Estimates from a network trained on simulations for possibly hypothetical materials

At the ML-r2SCAN+rVV10 level, C16H14N4S2 (No. 7) shows an electron effective mass m* of 5.2 m₀. At the ML-r2SCAN+U level, CeFeNbO8Ra2 (No. 12) shows an electron effective mass m* of 21.0 m₀. According to ML-r2SCAN, F2Na (No. 139) has an electron effective mass m* of 3.8 m₀. At the ML-r2SCAN+U level, MoO6Sr2Tb (No. 12) shows an electron effective mass m* of 1.00 m₀.